Estimates, from a fitted model

Columns: ML-estimated energy of formation [eV/atom]; ML-estimated tensile modulus [GPa]; ML-estimated volume per atom [Å³ per atom]
Hf₅Pb₃: -0.36 110 22.6
AgNi₄As₃O₁₂: -1.37 150 10.99
dithallium trisulfide: -0.24 26 25.8